3C-Ag(100)/hexagonal NiSb(10-10) interface by ML-r2SCAN+rVV10 (remark: this method failed a lab check) => work of separation (WoS) 1.57 J/m2
tetragonal TiSb2(101)/tetragonal Ba4As2O(001) interface by ML-r2SCAN+rVV10 (remark: this method failed a lab check) => work of separation (WoS) 0.84 J/m2
cubic PbS(110)/orthorhombic YF3(101) interface by ML-r2SCAN+rVV10 (remark: this method failed a lab check) => work of separation (WoS) 0.46 J/m2
hexagonal La10Si8O3(10-10)/cubic LaZn(111) interface by ML-r2SCAN+rVV10 (remark: this method failed a lab check) => work of separation (WoS) 2.08 J/m2
pyrite CoS2(100)/hexagonal GaN(11-20) interface by ML-r2SCAN+rVV10 (remark: this method failed a lab check) => work of separation (WoS) 1.46 J/m2
hexagonal ScB2(0001)/cubic GaAs(110) interface by ML-r2SCAN+rVV10 (remark: this method failed a lab check) => work of separation (WoS) 2.58 J/m2
rhombohedral MgCN2(01-12)/hexagonal MgTe(10-10) interface by ML-r2SCAN+rVV10 (remark: this method failed a lab check) => work of separation (WoS) 0.42 J/m2
chalcopyrite CuInTe2(001)/cubic BaSnO3(100) interface by ML-r2SCAN+rVV10 (remark: this method failed a lab check) => work of separation (WoS) 0.67 J/m2
hexagonal YSi2(10-11)/orthorhombic MgB7(010) interface by ML-r2SCAN+rVV10 (remark: this method failed a lab check) => work of separation (WoS) 2.04 J/m2
P-1 HfZrO4(001) [baddeleyite (001)] on Fd-3m Y2Ti2O7(100) by ML-r2SCAN+rVV10 (remark: this method failed a lab check) => work of separation (WoS) 1.89 J/m2
Pnnm RuSb2(010) on Pnma NiGe(001) by ML-r2SCAN+rVV10 (remark: this method failed a lab check) => work of separation (WoS) 1.69 J/m2
cubic SrO(100)/TiO2(112) (I41/amd) interface by ML-r2SCAN+rVV10 (remark: this method failed a lab check) => work of separation (WoS) 0.49 J/m2
Fddd TiSi2(010) on R-3c Ga2O3(01-12) by ML-r2SCAN+rVV10 (remark: this method failed a lab check) => work of separation (WoS) 1.94 J/m2
body-centered cubic Na(100)/tetragonal Ba2OTe(001) interface by ML-r2SCAN+rVV10 (remark: this method failed a lab check) => work of separation (WoS) 0.24 J/m2
Fd-3m LiGa(111) on Pm-3m YMg(110) by ML-r2SCAN+rVV10 (remark: this method failed a lab check) => work of separation (WoS) 1.54 J/m2
MgCu2-type YNi2(111)/cubic antiperovskite Sr3BiN(110) interface by ML-r2SCAN+rVV10 (remark: this method failed a lab check) => work of separation (WoS) 1.54 J/m2
face-centered cubic Pt(110)/tetragonal Cu2S(101) interface by ML-r2SCAN+rVV10 (remark: this method failed a lab check) => work of separation (WoS) 2.47 J/m2
Imma Zn2SnO4(010) [spinel (110)] on Fm-3m Na2Te(110) by ML-r2SCAN+rVV10 (remark: this method failed a lab check) => work of separation (WoS) 1.20 J/m2
tetragonal WSi2(110)/orthorhombic RuSb2(010) interface, lattice match 3 by ML-r2SCAN+rVV10 (remark: this method failed a lab check) => work of separation (WoS) 1.90 J/m2
Pm-3m CoGa(110) on Pnma YCuS2(101), fit 4 by ML-r2SCAN+rVV10 (remark: this method failed a lab check) => work of separation (WoS) 1.16 J/m2
cubic AlP(100)/cubic SrTiO3(100) interface by ML-r2SCAN+rVV10 (remark: this method failed a lab check) => work of separation (WoS) 1.91 J/m2
orthorhombic PtSi(100)/hexagonal Nb5N6(0001) interface by ML-r2SCAN+rVV10 (remark: this method failed a lab check) => work of separation (WoS) 2.67 J/m2
triclinic In4Sn3O12(001)/trigonal Mg4Ta2O9(0001) interface by ML-r2SCAN+rVV10 (remark: this method failed a lab check) => work of separation (WoS) 1.47 J/m2
tetragonal NbO2(101)/cubic InP(110) interface by ML-r2SCAN+rVV10 (remark: this method failed a lab check) => work of separation (WoS) 0.82 J/m2
cubic PbF2(110)/chalcopyrite CuBS2(101) interface by ML-r2SCAN+rVV10 (remark: this method failed a lab check) => work of separation (WoS) 0.68 J/m2
F-43m CuCl(110) on F-43m GaAs(100), fit 2 by ML-r2SCAN+rVV10 (remark: this method failed a lab check) => work of separation (WoS) 0.78 J/m2
orthorhombic ZnCl2(100)/orthorhombic GdScO3(001) interface by ML-r2SCAN+rVV10 (remark: this method failed a lab check) => work of separation (WoS) 1.29 J/m2
cubic KBr(100)/cubic InAs(110) interface by ML-r2SCAN+rVV10 (remark: this method failed a lab check) => work of separation (WoS) 0.22 J/m2
trigonal Er2O2Se(01-11)/α-CaF2(111) interface by ML-r2SCAN+rVV10 (remark: this method failed a lab check) => work of separation (WoS) 1.04 J/m2
P-4m2 HgCdTe2(112) [zincblende (110)] on Fd-3m Ge(110), fit 2 by ML-r2SCAN+rVV10 (remark: this method failed a lab check) => work of separation (WoS) 1.03 J/m2
face-centered cubic Au(111)/hexagonal GaN(10-10) interface by ML-r2SCAN+rVV10 (remark: this method failed a lab check) => work of separation (WoS) 1.63 J/m2
face-centered cubic Al(100)/trigonal AlPO4(0001) interface by ML-r2SCAN+rVV10 (remark: this method failed a lab check) => work of separation (WoS) 1.20 J/m2